Regarding SmSr3O3, its ML-estimated band-gap energy is 1.2 electronvolts.
Input parameters for Bi2Na3As2: ML-estimated formation enthalpy = -0.34 eV/atom
Chapter 3 focuses on SN2O6, with an ML-estimated melting point of 246 K.
One useful number: CuKBr4 has an ML-estimated enthalpy of formation of -0.9 eV/atom.